Wherever a method is named below, the value is a machine-learned estimate of what it would give, not a calculation or measurement. Some random noise has been added.

We consider an overlayer of Sb(0001) on MnP-type NiGe(011) with carbon at an areal density of 4.9 nm^-2 at the buried interface (remark: this method has passed no lab check, and failed one on pairs that react), for which the estimated r2SCAN+rVV10 interfacial work of separation is 0.55 J m-2.
Method: estimated r2SCAN+rVV10; property: relaxed separation energy per unit area; structure: the Ir(111)/rock salt-type KCl(001) interface after the addition of hydrogen at 0.33 monolayer coverage (remark: this method failed a lab check: a work of adhesion's change between two substrates); value: 0.31 J m-2.
For the work of separation for Al-terminated 211 MAX-type Ti₂AlC(0001) coated with Zn(0001), with 2/3 ML of oxygen at the boundary (remark: this method has passed no lab check, and failed one on pairs that react), the estimated r2SCAN+rVV10 value is 0.68 J m-2.
Method: estimated r2SCAN+rVV10; property: work of separation (relaxed, with the impurity staying on whichever surface gives the lower energy); structure: the Pd(001)/fluorite-type CdF₂(111) interface with hydrogen at 8.0 atoms per nm² (remark: this method failed a lab check: a work of adhesion's change between two substrates); value: 0.91 J m-2.
The work of separation obtained with estimated r2SCAN+rVV10 for Ga(010) bonded to bixbyite-type Y₂O₃(110) with 5.1e14 oxygen atoms per square centimetre in between (remark: this method failed a lab check: a work of adhesion's change between two substrates) is about 1.99 J m-2.
Estimated relaxed work of separation for the Ir(001)/rock salt-type VN(110) interface with nitrogen impurities at 6.3e14 cm⁻² (remark: this method has passed no lab check, and failed one on pairs that react) (estimated r2SCAN+rVV10): about 2.8 J m-2.
For the Pd(111)/sinoite-type Si₂N₂O(110) interface with magnesium at an areal density of 9.9 nm^-2 (remark: not checked against measurements), the estimated r²SCAN relaxed separation work (lower of the values for leaving the impurity on the film or on the substrate) is about 2.1 J m-2.
For the work of separation (relaxed, with the impurity staying on whichever surface gives the lower energy) of rutile-type IrO₂(110) covered first with chlorine at a dose of 6.7e14 cm^-2 and then with Al₃Sc(111) (remark: this method has passed no lab check, and failed one on pairs that react), estimated r2SCAN+rVV10 yields about 2.8 J m-2.
For a film of Ir(001) on zircon-type ZrSiO₄(100) with manganese at 1/2 monolayer coverage at the interface (remark: not checked against measurements), we find the estimated r²SCAN separation energy per unit area (after relaxation, impurity kept on the side that minimizes the energy) to be 1.3 J m-2.
The separation energy per unit area (after relaxation, impurity kept on the side that minimizes the energy) obtained with estimated r²SCAN for CuPd(110) on spinel-type ZnGa₂O₄(001) with 0.25 ML of titanium between them (remark: not checked against measurements) is 2.86 J m-2.
